Estimates, from a fitted model

Columns: ML-estimated elastic constant C33 [GPa]; ML-estimated bulk modulus [GPa]; ML-estimated atomic volume Ω [Å³/atom]; ML-estimated enthalpy of formation ΔH_f [eV/atom]; ML-estimated melting point [K]
NbGe 299 171 16.62 -0.48 1976
CoSiNiO₄ 318 160 10.11 -2.10 1705
K₂Mg(SeO₄)₂ 56 36.0 15.46 -1.67 980